Surrogate-model predictions

| Formula | Theory | Remark | Result |
|---|---|---|---|
| HgPo(100) (Fm-3m)/Pd16S7(110) (I-43m) interface | ML-estimated r2SCAN+rVV10 | - | ideal work of separation (W_sep) 1.87 J/m2 |
| Mn2Au(001) (I4/mmm)/NbB2(10-11) (P6/mmm) interface | ML-estimated r2SCAN+rVV10 | - | ideal work of separation (W_sep) 3.48 J/m2 |
| P6/mmm ScB2(11-20) on P4/mcc TaTe4(100) | ML-estimated r2SCAN+rVV10 | - | ideal work of separation (W_sep) 1.35 J/m2 |
| Cu3Al(001) (Pmmn)/ZrB2(0001) (P6/mmm) interface | ML-estimated r2SCAN+rVV10 | - | ideal work of separation (W_sep) 3.92 J/m2 |
| InTe(111) (Fm-3m)/Au(111) (Fm-3m) interface | ML-estimated r2SCAN+rVV10 | - | ideal work of separation (W_sep) 1.56 J/m2 |
| Si(111) (Fd-3m)/Zn2V2O7(110) (C2/m) interface | ML-estimated r2SCAN+rVV10 | - | ideal work of separation (W_sep) 1.97 J/m2 |
| Mn2Au(001) (I4/mmm)/YPd3(110) (Pm-3m) interface | ML-estimated r2SCAN+rVV10 | - | ideal work of separation (W_sep) 3.3 J/m2 |
| Y2C(10-14) (R-3m)/NaCl(100) (Fm-3m) interface | ML-estimated r2SCAN+rVV10 | this method failed a lab check: work of separation | ideal work of separation (W_sep) 0.29 J/m2 |
| MoP(10-11) (P-6m2)/SiO2(100) (I-42d) interface | ML-estimated r2SCAN+rVV10 | this method failed a lab check: work of separation | ideal work of separation (W_sep) 2.08 J/m2 |
| Er(0001) (P63/mmc)/GaN(0001)A (P63mc) interface | ML-estimated r2SCAN+rVV10 | this method failed a lab check: work of separation | ideal work of separation (W_sep) 4.12 J/m2 |
| MoSi-terminated A15-structured Mo3Si(001) with a Tl(0001) overlayer | ML-estimated r2SCAN+rVV10 | this method has passed no lab check, and failed one on pairs that react | separation work 1.64 J/m2 |
| ZnS(110) (F-43m)/Sr3BiN(110) (Pm-3m) interface | ML-estimated r2SCAN+rVV10 | - | ideal work of separation (W_sep) 1.04 J/m2 |
| NdGaO3(110) (Pnma)/ZnF2(101) (P42/mnm) interface | ML-estimated r2SCAN+rVV10 | - | ideal work of separation (W_sep) 1.54 J/m2 |
| β-YF3-structured YF3(010) with an Al(111) overlayer | ML-estimated r2SCAN+rVV10 | this method failed a lab check: a work of adhesion's change between two substrates | separation work 0.26 J/m2 |
| W(111) (Im-3m)/Ti2AlC(0001) (P63/mmc) interface | ML-estimated r2SCAN+rVV10 | - | ideal work of separation (W_sep) 4.32 J/m2 |
| Cr2AlC(10-10) (P63/mmc)/NdS(100) (Fm-3m) interface | ML-estimated r2SCAN+rVV10 | - | ideal work of separation (W_sep) 1.2 J/m2 |